ML-r2SCAN with HSE06 band edges gives V_Ge in Ge7SnO16 (P-1) (in the growth that favours it most) (remark: further charges may be stable) a formation energy with Fermi level in mid gap of 7.92 eV.
ML-DFT-r2SCAN gives AlAsO2 (P63/mmc) a bulk modulus of 178 GPa.
ML-DFT-r2SCAN gives CdRh on amorphous Al2O3 (remark: a learned potential made the glass; this method failed a lab check) an effective work function of 4.05 eV.
ML-DFT-r2SCAN predicts that Cs2NaAl3F12 (R-3m) has a mean electron effective mass of 0.51 electron masses.
ML-r2SCAN+rVV10 with HSE06 band edges predicts that graphite/monolayer WSSe (Se side down) (remark: this method failed a lab check) has an electron barrier of 1.21 eV.
ML-r2SCAN+rVV10 with HSE06 band edges predicts that Ba2ZnN2 (101) grown on rhombohedral Ga2O3 (0001) has a valence offset (film less substrate) of 3.34 eV.
ML-DFT-r2SCAN predicts that NiP4 (C2/m) has a formation energy of -0.20 eV per atom.
ML-r2SCAN+rVV10 predicts that PdSiS3 (C2/m) has a hole mass of 1.73 m_e.
ML-DFT-r2SCAN gives Ni5V2O10 (P21/c) a shear modulus of 67 GPa.
ML-DFT-r2SCAN predicts that Fe3CoN(110) (Pm-3m) has a surface energy of 2.07 J/m².
ML-DFT-HSE06 gives the (110) surface of LiTaIrAl (F-43m) (from the bulk band edges) an ionization potential of 4.24 eV.
ML-DFT-r2SCAN predicts that Ru5InSi4 (P4/mmm) has a formation energy of -0.53 eV per atom.
ML-DFT-r2SCAN gives La3Ag3Al2 (P4/mmm) a formation energy of -0.32 eV per atom.
ML-DFT-r2SCAN predicts that MgZn2NiO4 (Pnna) has an electronic permittivity of 4.43.
ML-r2SCAN+U and HSE06 gives Pd2P2O7 (P321) an electronic permittivity of 3.59.
ML-r2SCAN+rVV10 predicts that PdBi2/monolayer SnSe has a unrelaxed work of separation of 0.46 J/m².
ML-DFT-r2SCAN gives Ru and V on each other's sites in Ti3VRu2 (P4/mmm) (charge: 0) an energy to exchange two nearby atoms of 0.57 eV.
ML-r2SCAN+rVV10 gives Pmc21 ScAlN2(100) [wurtzite (11-20)] on Pna21 MgSiN2(010) (remark: this method failed a lab check) a work of separation of 2.95 J/m².
ML-DFT-r2SCAN predicts that Ru and Ni on each other's sites in NiRu2Ga3 (P4/mmm) (charge: 0) has an energy to exchange two nearby atoms of 0.16 eV.
ML-HSE06 on a learned potential's paths predicts that Ca migration by the vacancy mechanism in CaV2O6 (C2/m) (charge: 2, path: the easiest) has a migration barrier of 1.12 eV.
ML-DFT-r2SCAN predicts that Pt5CdP(103) (P4/mmm) has a work function of 5.11 eV.
ML-DFT-HSE06 gives RbLiZn3O4 (Cm) an estimated band gap of 3.27 eV.
an ML model of a dielectric-dependent hybrid with spin–orbit coupling predicts that the AgNbO3/SrZrxHf1−xO3 (x = 0.5) heterojunction on a (001) BaSn0.5Ge0.5O3 substrate (remark: this method failed a lab check) has a hole barrier from the first layer into the second of 1.23 eV.
ML-r2SCAN with HSE06 band edges gives the HfW2/β-Ga2O3 (010) contact (remark: this method failed a lab check) an electron barrier of 0.24 eV.